Machine-learning estimates, not calculations

We ran ML-predicted r2SCAN+rVV10 on rhombohedral RbDyS2(0001) covered by rhombohedral Ba2NF(0001) and found that its work of separation is 0.32 J/m². We ran ML-predicted r2SCAN+rVV10 on tetragonal ZnGeAs2(101) covered by orthorhombic Cu2GeTe3(010) (remark: this method failed a lab check: work of separation) and found that its work of separation is 0.69 J/m². When pyrite-type PdAs2(110) covered by rutile RuO2(100) is calculated with ML-predicted r2SCAN+rVV10, the work of separation is 1.85 J/m². When hexagonal Pt2Si3(0001) covered by bcc K(111) is calculated with ML-predicted r2SCAN+rVV10, the work of separation is 1.14 J/m². We ran ML-predicted r2SCAN+rVV10 on hexagonal Ru(0001) covered by orthorhombic Mo2C(101) and found that its work of separation is 4.56 J/m². We ran ML-predicted r2SCAN+rVV10 on tetragonal Cu2HgSiTe4(001) covered by cubic YP(100) (remark: this method failed a lab check: work of separation) and found that its work of separation is 0.71 J/m². When rhombohedral YI3(0001) covered by hexagonal Hf(0001) is calculated with ML-predicted r2SCAN+rVV10 (remark: this method failed a lab check: work of separation), the work of separation is 0.49 J/m². We ran ML-predicted r2SCAN+rVV10 on Fm-3m CsH(100) on Fm-3m RbCl(100) and found that its work of separation is 0.32 J/m². When Fm-3m Rh(100) on Pnma Cd2GeAs4(001) is calculated with ML-predicted r2SCAN+rVV10 (remark: this method failed a lab check: work of separation), the work of separation is 2.72 J/m². We ran ML-predicted r2SCAN+rVV10 on orthorhombic Bi2O2S(021) covered by rhombohedral RbHoS2(0001) and found that its work of separation is 0.48 J/m². We ran ML-predicted r2SCAN+rVV10 on the Bi(0001)/SiO2(111) (α-cristobalite type) interface (remark: this method failed a lab check: a work of adhesion's change between two substrates) and found that its work of separation is 0.3 J/m². When trigonal TiTe2(0001) covered by pyrite-type PdSb2(110) is calculated with ML-predicted r2SCAN+rVV10, the work of separation is 0.66 J/m². We ran ML-predicted r2SCAN+rVV10 on Cmcm TiSi2(010) on I4/mmm MoSi2(001) and found that its work of separation is 3.31 J/m². When cubic FeCo(110) covered by pyrochlore Bi2Ir2O7(110) is calculated with ML-predicted r2SCAN+rVV10, the work of separation is 3.01 J/m². We ran ML-predicted r2SCAN+rVV10 on Cmc21 WP2(111) on I4/mmm VNi3(112) and found that its work of separation is 3.75 J/m². When the Au(001)/B-type pentoxide-type Nb2O5(110) interface is calculated with ML-predicted r2SCAN+rVV10 (remark: this method failed a lab check: a work of adhesion's change between two substrates), the work of separation is 0.69 J/m². We ran ML-predicted r2SCAN+rVV10 on cubic HoTl(110) covered by hcp Lu(10-10) and found that its work of separation is 2.34 J/m². We ran ML-predicted r2SCAN+rVV10 on cementite-type Cr3C(010) covered by hexagonal Ti(10-10) and found that its work of separation is 5.8 J/m². We ran ML-predicted r2SCAN+rVV10 on cubic MgAg(100) covered by C15 PrMg2(100) and found that its work of separation is 2.05 J/m². When tetragonal ThOTe(001) covered by cubic MgSe(100) is calculated with ML-predicted r2SCAN+rVV10, the work of separation is 0.25 J/m². When P2/c MgWO4(010) on Pnma Sr3GeO(100) is calculated with ML-predicted r2SCAN+rVV10, the work of separation is 0.87 J/m². When P63/mmc Lu(10-11) on I4/mcm Co2B(101) is calculated with ML-predicted r2SCAN+rVV10, the work of separation is 4.4 J/m². We ran ML-predicted r2SCAN+rVV10 on P63/mmc Sr(0001) on Fm-3m Ag(111) and found that its work of separation is 1.62 J/m². We ran ML-predicted r2SCAN+rVV10 on rhombohedral SrNiF6(11-20) covered by hexagonal CdS(10-10) and found that its work of separation is 0.63 J/m². We ran ML-predicted r2SCAN+rVV10 on Fd-3m YIr2(111) on I4122 CdAs2(100) (remark: this method failed a lab check: work of separation) and found that its work of separation is 2.96 J/m². When M-LiTa3O8(010) covered by cubic Tl2PtCl6(100) is calculated with ML-predicted r2SCAN+rVV10, the work of separation is 0.32 J/m². When Pnma Ni3B(010) on P63/mmc Zn(10-10) is calculated with ML-predicted r2SCAN+rVV10, the work of separation is 3.72 J/m². When cubic LiCl(100) covered by rhombohedral Bi4Se3(0001) is calculated with ML-predicted r2SCAN+rVV10 (remark: this method failed a lab check: work of separation), the work of separation is 0.25 J/m². When rhombohedral Zr3O(10-11) covered by anti-ThCr2Si2-type Gd2BiO2(001) is calculated with ML-predicted r2SCAN+rVV10, the work of separation is 2.77 J/m². When cubic NdSe(100) covered by cubic LaZn(100) is calculated with ML-predicted r2SCAN+rVV10, the work of separation is 1.32 J/m². We ran ML-predicted r2SCAN+rVV10 on NaTl-type LiGa(111) covered by orthorhombic Cu2GeTe3(101) and found that its work of separation is 1.42 J/m². When trigonal Ag2F(10-10) covered by L21 Co2FeGa(111) is calculated with ML-predicted r2SCAN+rVV10, the work of separation is 2.42 J/m².